Properties predicted by machine learning:

At the ML-r2SCAN with HSE06 band edges level, ZrW2 on Si(001) (remark: this method failed a lab check) shows a φ_Bn of 0.29 eV.
According to ML-r2SCAN+U, AgMnVO₄ (space group Pnma) has a hole effective mass of 5.2 m₀.